These calculated values have been blurred a little, so none is exact

monoclinic HfO2 in P21/c, single W atom replacing Hf with Ba occupying one Hf site as its nearest neighbour by approximate HSE06 (remark: the host may rearrange around Ba_Hf–W_Hf(+3); the host may rearrange around Ba_Hf(+1); a lower state of Ba_Hf(+1) may be missing) → binding energy (positive if they attract) (Fermi level at the host's own trapped hole's level) -0.47 eV